Estimates from a network trained on simulations:

Ca₃Sc₃GeRu₅O₂₃ in P1
functional: ML-r2SCAN
bulk modulus: 126 GPa

amorphous Si83Mg17 oxynitride with 42% N
functional: ML-r²SCAN+rVV10
remark: a learned potential made the glass
formation energy: -2.10 eV/atom

interface of β-Al₁.₂₅In₀.₂₅Ga₀.₅O₃ with β-In₀.₅Al₁.₅O₃, pseudomorphic on β-Al₁.₅In₀.₂₅Ga₀.₂₅O₃(010)
functional: an ML model of a dielectric-dependent hybrid with spin–orbit coupling
remark: this method failed a lab check
hole barrier from the first layer into the second: 0.09 eV

Al₇V₈GaO₃₂ in F4̄3m
functional: ML-r2SCAN
static dielectric constant: 9.8

CuAu(101)/Ti-terminated Mn5Si3-type Ti₅Si₃(0001)
functional: ML-r²SCAN+rVV10
remark: this method failed a lab check
work of separation: 3.16 J/m²

zirconium tin aluminum tantalum oxide glass (Sn/(Zr+Sn+Al+Ta) = 0.25, Al/(Zr+Sn+Al+Ta) = 0.15, Ta/(Zr+Sn+Al+Ta) = 0.09)
functional: ML-r²SCAN+rVV10
remark: a learned potential made the glass
density: 5.78 g/cm³

Ag2Fe3Cl2F6 in P21/c
functional: ML-r²SCAN+U and HSE06
static dielectric constant: 8.8

aluminum magnesium tellurium oxide glass (Al₀.₇₆Mg₀.₁₉Te₀.₀₅O₁.₄₃)
functional: ML-r²SCAN+rVV10
remark: a learned potential made the glass
density: 3.32 g/cm³

IZO glass (In:Zn = 98:2)
functional: ML-r²SCAN+rVV10
remark: a learned potential made the glass
density: 6.89 g/cm³

Cd₂PdF₈ in C2/m
functional: ML-r²SCAN+U
shear modulus: 21.4 GPa

YPd₄Au₇ in P1̄, (012̄) slab
functional: ML-r2SCAN
surface energy: 1.09 J/m²

Ca₂In₂Te₂S₃ in P3̄m1, for T = 300 K
functional: ML-r²SCAN+rVV10
isotopically pure lattice thermal conductivity: 4.4 W/(m K)

Ti2MgNi3 in P4/mmm
functional: ML-r2SCAN
formation energy: -0.31 eV per atom

interface of In₀.₁₈₇₅Al₀.₁₂₅Ga₀.₆₈₇₅As₀.₅P₀.₅ with Ga₀.₃₁₂₅Al₀.₆₈₇₅P, pseudomorphic on AlAs₀.₂₅P₀.₇₅(001)
functional: ML-HSE06 with spin–orbit coupling
remark: this method failed a lab check
hole barrier from the first layer into the second: 0.69 eV

Mg31PtC48 in Cm
functional: ML-r2SCAN
shear modulus: 62 GPa

Cu(001)/thortveitite-type Y₂Si₂O₇(110)
functional: ML-r²SCAN+rVV10 with HSE06 band edges
electron barrier: 2.38 eV